Surrogate-model predictions

We ran surrogate r2SCAN+rVV10 on Ir<sub>2</sub>Si(001) on top of Nb<sub>2</sub>B<sub>3</sub>(010) and found that its work of separation is 4.88 J/m².